Predictions of a model fitted to DFT for real and hypothetical materials (not calculations)

[ML-r²SCAN with HSE06 band edges] Pd3P/AlN(000-1) Schottky junction (remark: this method failed a lab check): φ_Bn = 3.19 eV
[ML-r²SCAN with HSE06 band edges] Zr3Ga2/AlGaN2(0001) Schottky junction (remark: this method failed a lab check): φ_Bn = 0.81 eV
[ML-r²SCAN with HSE06 band edges] PdTe on AlP(001) (remark: this method failed a lab check): φ_Bn = 0.95 eV
[ML-r²SCAN with HSE06 band edges] ScPd/Si(110) Schottky junction, with Sn segregation (remark: this method failed a lab check): φ_Bn = 0.36 eV
[ML-r²SCAN with HSE06 band edges] ScCo/c-BN(110) Schottky junction (remark: this method failed a lab check): φ_Bn = 2.97 eV
[ML-r²SCAN with HSE06 band edges] Er3Si5/c-BN(001) Schottky junction (remark: this method failed a lab check; 4f levels left out): φ_Bn = 3.35 eV
[ML-r²SCAN with HSE06 band edges] NbRh3/F-terminated diamond(111) Schottky junction (remark: this method failed a lab check): φ_Bn = 0.86 eV
[ML-r²SCAN with HSE06 band edges] WP2/SiGe(001) Schottky junction (remark: this method failed a lab check): φ_Bn = 0.67 eV
[ML-r²SCAN with HSE06 band edges] V5Si3/O-terminated diamond(111) Schottky junction (remark: this method failed a lab check): φ_Bn = 3.13 eV
[ML-r²SCAN with HSE06 band edges] NbCr2/GaN(000-1) Schottky junction (remark: this method failed a lab check): φ_Bn = 0.61 eV
[ML-r²SCAN with HSE06 band edges] NiSb/Ge(110) Schottky junction (remark: this method failed a lab check): φ_Bn = 0.60 eV
[ML-r²SCAN with HSE06 band edges] Ca2N/diamond(001) Schottky junction (remark: this method failed a lab check): φ_Bn = 4.24 eV
[ML-r²SCAN with HSE06 band edges] RhGa/Ga2AsSb(001) Schottky junction (remark: this method failed a lab check): φ_Bn = 0.16 eV
[ML-r²SCAN with HSE06 band edges] TiGa3/Si(110) Schottky junction, with Sr segregation (remark: this method failed a lab check): φ_Bn = 0.36 eV
[ML-r²SCAN with HSE06 band edges] PdCu/O-terminated diamond(110) Schottky junction (remark: this method failed a lab check): φ_Bn = 3.09 eV
[ML-r²SCAN with HSE06 band edges] ScAu/AlN(10-10) Schottky junction (remark: this method failed a lab check): φ_Bn = 2.53 eV
[ML-r²SCAN with HSE06 band edges] AuGa2/SiGe(110) Schottky junction (remark: this method failed a lab check): φ_Bn = 0.86 eV
[ML-r²SCAN with HSE06 band edges] HfB2/H-terminated diamond(001) Schottky junction (remark: this method failed a lab check): φ_Bn = 4.87 eV
[ML-r²SCAN with HSE06 band edges] PtSn/O-terminated diamond(001) Schottky junction (remark: this method failed a lab check): φ_Bn = 3.05 eV
[ML-r²SCAN with HSE06 band edges] NbO on AlSb(001) (remark: this method failed a lab check): φ_Bn = 1.21 eV
[ML-r²SCAN with HSE06 band edges] ScPd3/GaN(10-10) Schottky junction (remark: this method failed a lab check): φ_Bn = 0.88 eV
[ML-r²SCAN with HSE06 band edges] Y5Ge3/4H-SiC(0001) Schottky junction (remark: this method failed a lab check): φ_Bn = 1.05 eV
[ML-r²SCAN with HSE06 band edges] Mg2Cu on GaSb(110) (remark: this method failed a lab check): φ_Bn = 0.32 eV
[ML-r²SCAN with HSE06 band edges] VNi3/O-terminated diamond(110) Schottky junction (remark: this method failed a lab check): φ_Bn = 3.41 eV